Estimates, from a fitted model

Bear in mind that Br₃N has an ML-estimated thermal conductivity k of 1.14 W/(m K).
Bear in mind that Mn₀.₉₇Mg₀.₀₂Sr₀.₀₀₅Ca₀.₀₀₅GeO₃ has an ML-estimated thermal expansion coefficient of 1.6 10⁻⁶/K.